Machine-learning estimates, not calculations

We ran surrogate r2SCAN+rVV10 on PtIn2(110) [Fm-3m] with an Ir(110) [Fm-3m] overlayer and found that its work of separation is 3.62 J/m².
When Sc2O2S(0001) [P63/mmc] with a MgAg(111) [Pm-3m] overlayer is calculated with surrogate r2SCAN+rVV10 (remark: this method failed a lab check: work of separation), the work of separation is 0.82 J/m².